Values estimated by a neural network for known or invented materials.

ML-r2SCAN+rVV10 run on Bi(0001) on ZrO2(210) (polar orthorhombic hafnia structure) (remark: this method failed a lab check) finished: reversible work per unit area to separate the interface into two free surfaces = 0.48 J m-2
ML-DFT-r2SCAN run on Pa4Ir2O [Fd-3m] (remark: without LO-TO splitting) finished: highest-frequency Γ mode without LO–TO splitting = 293 cm⁻¹
ML-r2SCAN+rVV10 with HSE06 band edges run on InSe monolayer in contact with Bi(0001) (remark: this method failed a lab check) finished: Schottky barrier height for electrons = 0.26 eV
ML-r2SCAN+rVV10 run on Ta5Ti2SnS14 [P1], Ti/Ta site exchange, charge: 0 finished: formation energy of a close antisite pair = 0.00 eV
ML-r2SCAN+rVV10 run on melt-quenched amorphous (Al2O3)0.603(HfO2)0.276(Y2O3)0.121 (remark: a learned potential made the glass) finished: ΔE_f = -3.41 eV/atom
ML-DFT-r2SCAN run on PtGe on c-BN(001) finished: interfacial energy σ = 4.64 J m-2
ML-HSE06 with spin–orbit coupling run on junction between In0.25Al0.6875Ga0.0625P and In0.5Al0.5As0.75P0.25 grown on Al0.75Ga0.25P(001) (remark: this method failed a lab check) finished: valence-band offset (In0.25Al0.6875Ga0.0625P minus In0.5Al0.5As0.75P0.25) = -0.73 eV
ML-DFT-r2SCAN run on NdDy3Si4O14 [R-3m] (remark: without LO-TO splitting) finished: highest-frequency Γ mode without LO–TO splitting = 870 cm⁻¹
ML-DFT-r2SCAN run on Po14IrWO32 [P21/c] finished: shear elastic modulus = 40.3 GPa
ML-r2SCAN+rVV10 run on K3ScAs2 [P21/c] finished: formation energy from the elements = -0.84 eV/atom
ML-DFT-r2SCAN run on (0001) La4MnCo4SiRu2 surface [P6_3/mmc] finished: E_ad of F using r²SCAN = -2.54 eV
ML-DFT-r2SCAN run on Bi3FeO7 [C2221], (011) surface finished: vacuum work function = 5.18 eV
ML-DFT-r2SCAN run on (01-12) Zr7B8N3 surface [R3m] finished: vacuum work function = 3.44 eV
ML-r2SCAN and r2SCAN+rVV10 run on ordered Hg0.25Zn0.75S [P-1] finished: static k value = 10.8
ML-r2SCAN with HSE06 band edges run on Zn2TaN3 [Cmc2_1], lithium on the zinc site (remark: further charges may be stable) finished: (0/−) CTL above the VBM = 0.31 eV
ML-DFT-HSE06 run on ScHf2Zr7 [Immm] finished: predicted bandgap = 0.00 eV
ML-DFT-r2SCAN run on Y3NiGe3 [C2/m] finished: shear elastic modulus = 60 GPa
ML-r2SCAN+rVV10 run on SnS2 monolayer in contact with Sb(0001) finished: work of adhesion W_adh for rigid separation = 0.28 J m-2
an ML model of the study of adsorption in HSE06 (starting from r2SCAN+rVV10's structures) run on (010) Co12Ag6TaTe12 surface [P2_1/m] finished: HSE06 adsorption energy of C = 3.65 eV
ML-r2SCAN+rVV10 run on melt-quenched amorphous (Y2O3)0.37(Ta2O5)0.311(SiO2)0.319 (remark: a learned potential made the glass) finished: E = 98 GPa
ML-DFT-r2SCAN run on (021) Ag2AuRhO4 surface [Pbam] finished: IP = 5.25 eV
ML-RPBE run on (103) Y4Si4Tc9Mo3 surface [P4/nmm] finished: ΔE_H (RPBE) = -0.93 eV
ML-r2SCAN+rVV10 with HSE06 band edges run on P63/m Nb3S4(10-10) on P-3m1 Ge2As2Te5(0001) (remark: this method failed a lab check) finished: Schottky barrier height for electrons = 0.01 eV
ML-DFT-HSE06 run on Ba2SmAgSn4O12 [I4/mmm] finished: electronic part of the relative permittivity (ε_el) = 4.05
ML-DFT-r2SCAN run on CuGeF3 [Pmmn] finished: hole effective mass m_p* = 5.7 m_e
ML-DFT-r2SCAN run on BaHf2Co9 [Cm] finished: free-carrier plasma frequency = 2.51 eV
ML-r2SCAN+rVV10 with HSE06 band edges run on P-62m Pd2Ge(10-10) on Fm-3m K2PtCl6(111) (remark: this method failed a lab check) finished: Schottky barrier height for electrons = 0.50 eV
an ML model of a learned potential run on melt-quenched amorphous Si0.73Sc0.18Sr0.09O1.19N0.42 finished: ρ = 2.93 g/cm³
an ML model of the study of adsorption in HSE06+D4 (starting from r2SCAN's structures) run on (310) Ti4Ga3RuPt2 surface [Cm] finished: HSE06-D4 adsorption energy of OH = -2.05 eV
ML-DFT-r2SCAN run on BNSO5F2 [P1], (101) surface, from the bulk band edges finished: IP = 8.76 eV
ML-DFT-r2SCAN run on TaZn3 [Fm-3m] finished: shear elastic modulus = 71 GPa
ML-DFT-r2SCAN run on K4CuSi2O7 [P-1] finished: CBM effective mass = 25.1 m_e